Neural-network predictions (not simulated directly):

silver calcium gold oxide (AgCa2AuO4) in #12, temperature: 300
functional: ML-r2SCAN
isotopically pure average lattice thermal conductivity at 300 K (r2SCAN, BTE): 9.0 W/(m·K)